Approximate values: calculated results with some random noise added.

Estimated solute–vacancy binding energy Eb (Eb > 0 for attraction) for vacancy-assisted diffusion of substitutional Ni on Pt sites in fcc Pt (approximate r2SCAN meta-GGA): -0.01 eV.
Going by approximate r2SCAN meta-GGA, the solute–vacancy binding energy Eb (Eb > 0 for attraction) for vacancy-assisted diffusion of substitutional Zr on Ta sites in bcc Ta should be about 0.55 eV.
The approximate r2SCAN meta-GGA solute–vacancy binding energy Eb (Eb > 0 for attraction) for vacancy-assisted diffusion of substitutional In on Pt sites in fcc Pt is 0.02 eV.
Turning to vacancy-assisted diffusion of substitutional Mg on Ti sites in hcp Ti, the approximate r2SCAN meta-GGA solute–vacancy binding energy Eb (Eb > 0 for attraction) amounts to 0.10 eV.
For reference, the approximate r2SCAN meta-GGA solute–vacancy binding energy Eb (Eb > 0 for attraction) for vacancy-assisted diffusion of substitutional W on Mo sites in bcc Mo is -0.01 eV.
Going by approximate r2SCAN meta-GGA, the solute–vacancy binding energy Eb (Eb > 0 for attraction) for vacancy-assisted diffusion of substitutional Mn on Ta sites in bcc Ta should be about 0.31 eV.
Approximate r2SCAN meta-GGA | vacancy-assisted diffusion of substitutional Au on Ti sites in hcp Ti | solute–vacancy binding energy Eb (Eb > 0 for attraction) | 0.22 eV
When Si migration by the vacancy mechanism in Ru (P63/mmc, hcp, on Ru's site, paired with a vacancy of Ru) is treated with approximate r2SCAN meta-GGA, the solute–vacancy binding energy Eb (Eb > 0 for attraction) is 0.34 eV.
Checked the approximate r2SCAN meta-GGA solute–vacancy binding energy Eb (Eb > 0 for attraction) for vacancy-assisted diffusion of substitutional Mg on Mo sites in bcc Mo and got about 0.2 eV.
The solute–vacancy binding energy Eb (Eb > 0 for attraction) obtained with approximate r2SCAN meta-GGA for Mn migration by the vacancy mechanism in Ir (Fm-3m, fcc, on Ir's site, paired with a vacancy of Ir) is -0.06 eV.
Q: What is the approximate r2SCAN meta-GGA solute–vacancy binding energy Eb (Eb > 0 for attraction) for vacancy-assisted diffusion of substitutional In on Ag sites in fcc Ag? A: about 0.07 eV.
Within the approximate r2SCAN meta-GGA approximation, the solute–vacancy binding energy Eb (Eb > 0 for attraction) for vacancy-assisted diffusion of substitutional Ru on Cu sites in fcc Cu takes the value -0.01 eV.
Approximate r2SCAN meta-GGA puts the solute–vacancy binding energy Eb (Eb > 0 for attraction) for Cr migration by the vacancy mechanism in Rh (Fm-3m, fcc, on Rh's site, paired with a vacancy of Rh) at -0.1 eV.
We report the approximate r2SCAN meta-GGA solute–vacancy binding energy Eb (Eb > 0 for attraction) for vacancy-assisted diffusion of substitutional Cu on W sites in bcc W as about 0.3 eV.
